* Pa2AuZn3 in Fmmm: ML-r²SCAN K0 110 GPa
* Cd6Ag22Te12Au3 in P-3m1, (11-20) surface: ML-r2SCAN+rVV10 surface energy γ 0.61 J/m2
* monoclinic AgBaTe2 in P21/c: ML-HSE06 predicted band-gap energy 0.89 eV
* Si/Al0.4375Ga0.5625As on GaAs(001): ML-HSE06 + spin-orbit coupling (remark: this method failed a lab check) conduction band offset ΔEc (positive if lower in the first layer) 0.89 eV